ML-HSE06+SOC gives the Al0.0625Ga0.9375As0.1875Sb0.8125/GaAs0.75Sb0.25 heterojunction on a (001) GaSb substrate (remark: this method failed a lab check) a valence band step from the second layer to the first layer of 0.0 eV. ML-HSE06+SOC predicts that the Al0.5Ga0.5P/GaAs0.9375Sb0.0625 heterojunction on a (001) AlP substrate (remark: this method failed a lab check) has a valence band step from the second layer to the first layer of -1.1 eV. ML-HSE06+SOC predicts that the Zn0.4375Cd0.5625Se/In0.3125Ga0.6875As0.5625Sb0.4375 heterojunction on a (110) MgS0.5Se0.5 substrate (remark: this method failed a lab check) has a valence band step from the second layer to the first layer of -1.4 eV. ML-HSE06+SOC gives the In0.5Ga0.5As/InAs heterojunction on a (001) InP substrate (remark: this method failed a lab check) a valence band step from the second layer to the first layer of -0.1 eV. ML-HSE06+SOC predicts that the MgS0.1875Se0.8125/InAs0.625P0.375 heterojunction on a (110) InP substrate (remark: this method failed a lab check) has a valence band step from the second layer to the first layer of -1.9 eV. ML-HSE06+SOC gives the In0.5625Ga0.4375As/In0.3125Al0.6875P heterojunction on a (110) Ge substrate (remark: this method failed a lab check) a valence band step from the second layer to the first layer of 1.1 eV. ML-HSE06+SOC predicts that the In0.0625Al0.1875Ga0.75As/GaAs heterojunction on a (110) GaAs0.5P0.5 substrate (remark: this method failed a lab check) has a valence band step from the second layer to the first layer of -0.1 eV. ML-HSE06+SOC gives the In0.5Ga0.5As0.9375P0.0625/Cd0.375Mg0.625S0.625Se0.125Te0.25 heterojunction on a (001) GaAs0.5P0.5 substrate (remark: this method failed a lab check) a valence band step from the second layer to the first layer of 1.0 eV. ML-HSE06+SOC predicts that the InP/In0.75Al0.25As heterojunction on a (110) InP substrate (remark: this method failed a lab check) has a valence band step from the second layer to the first layer of -0.4 eV. ML-HSE06+SOC gives the Ge/GaP0.5625Sb0.4375 heterojunction on a (001) Si0.25Ge0.75 substrate (remark: this method failed a lab check) a valence band step from the second layer to the first layer of 0.2 eV. ML-HSE06+SOC predicts that the Al0.4375Ga0.5625As/Al0.3125Ga0.6875P heterojunction on a (001) GaAs substrate (remark: this method failed a lab check) has a valence band step from the second layer to the first layer of 0.2 eV. ML-HSE06+SOC predicts that the In0.5Al0.1875Ga0.3125As/Al0.25Ga0.75As0.625Sb0.375 heterojunction on a (001) InP substrate (remark: this method failed a lab check) has a valence band step from the second layer to the first layer of -0.3 eV. ML-HSE06+SOC predicts that the In0.3125Al0.6875P/Al0.375Ga0.625P heterojunction on a (110) ZnS0.5Te0.5 substrate (remark: this method failed a lab check) has a valence band step from the second layer to the first layer of -0.3 eV. ML-HSE06+SOC predicts that GaSb/In0.8125Al0.125Ga0.0625As0.875Sb0.125 on InAs(001) (remark: this method failed a lab check) has a valence band step from the second layer to the first layer of 0.5 eV. ML-HSE06+SOC predicts that the In0.9375Al0.0625As/In0.625Ga0.375As heterojunction on a (001) ZnTe substrate (remark: this method failed a lab check) has a valence band step from the second layer to the first layer of -0.1 eV. ML-HSE06+SOC gives the In0.8125Ga0.1875As/In0.3125Ga0.6875As heterojunction on a (110) InAs substrate (remark: this method failed a lab check) a valence band step from the second layer to the first layer of -0.2 eV.